Machine-learning estimates, not calculations

zincblende ZnSe (space group F-43m), diffusion of interstitial Sb, charge state +3
functional: ML-DFT-r2SCAN
migration barrier: 1.18 eV

Al2O3 (space group R-3c), As migration by the vacancy mechanism, corundum, on O's site, paired with a vacancy of O, charge +3
functional: ML-estimated DFT-r2SCAN
migration barrier: 2.69 eV

monoclinic ZrO$_2$ (space group P2$_1$/c), vacancy-assisted diffusion of substitutional Se on O sites, charge state -2
functional: ML-DFT-r2SCAN
migration barrier: 3.09 eV

zincblende CdTe (space group F-43m), diffusion of interstitial Co, charge state +2
functional: ML-predicted DFT-HSE06
migration barrier: 0.51 eV

3C-SiC (space group F-43m), diffusion of interstitial O, charge state +2
functional: surrogate DFT-r2SCAN
migration barrier: 3.39 eV

α-quartz GeO$_2$ (space group P3$_1$21), diffusion of interstitial S, charge state -2
functional: surrogate DFT-r2SCAN
migration barrier: 0.43 eV

ordered crystalline InGaZnO$_4$ (space group P2/m), diffusion of interstitial Bi, charge state +3
functional: ML-predicted DFT-r2SCAN
migration barrier: 1.52 eV